# A fitted model's guesses for possibly hypothetical materials

With ML-r²SCAN+rVV10, we obtain for a-Al$_{33}$Sb$_6$Te$_{61}$ (remark: a learned potential made the glass) a mean coordination of 3.1.
With ML-r2SCAN, we obtain for InMoIrSb (F$\bar{4}$3m) a Debye temperature of 278 K.
With ML-r2SCAN, we obtain for Y4Co3RuSi4 (P-4m2) a states at Fermi level of 0.460 per eV per atom.
Calculations on Sc2S3 (C2) (at 300 K) with ML-r2SCAN yield a heat capacity weighted anharmonic linewidth percent of frequency of 1.46.
Calculations on ScAgSn (P6$_3$mc) with ML-r2SCAN yield an interband ε2 (3 eV) of 14.3.
Calculations on IrAu$_4$Zn$_2$Sn (R$\bar{3}$m) with ML-r2SCAN yield a plasmonic quality −ε1/ε2 at 633 nm of 0.54.
Calculations on Bi$_5$V$_3$O$_7$Se$_6$ (Pmmn) with ML-r2SCAN yield an interband ε2 (1.25 eV) of 2.76.
Calculations on NaLiTe (P4/nmm) with ML-r²SCAN+rVV10 and r²SCAN yield an electron polaron binding of 31 meV.
Calculations on Sr$_2$Ca(BS$_3$)$_2$ (P1) (at 300 K) with ML-r2SCAN yield a lattice thermal conductivity (c) of 1.10 W/(m K).
With ML-r²SCAN+rVV10, we obtain for amorphous Ge40Mo12Te48 (remark: a learned potential made the glass) a mean bond length of 2.655 Å.
With ML-r²SCAN+rVV10, we obtain for LiSmS$_2$ (R$\bar{3}$m) a vibrational free energy (100 K) of 31.0 meV/atom.
With ML-r²SCAN+rVV10, we obtain for V$_2$MoTe$_2$Se$_4$ (R3m) a cohesive energy of 4.16 eV/atom.
Calculations on sulfur diiodide (SI$_2$) (P2$_1$/m) with ML-r²SCAN+rVV10 yield an elastic constant (C44) of 7.3 GPa.
Calculations on ZnCdOs$_2$N$_4$ (P2) with ML-r2SCAN yield a highest longitudinal phonon frequency at gamma of 821 cm-1.
Calculations on Na$_3$In$_4$HI$_{16}$O$_{48}$ (P1) with ML-r²SCAN+rVV10 shifted to the HSE06 gap yield an estimated onset above band gap of 0.119 eV.
Calculations on Ra$_2$CoSbO$_6$ (I4/mmm) with ML-r²SCAN+U yield a hole density of states mass of 4.6 m_e.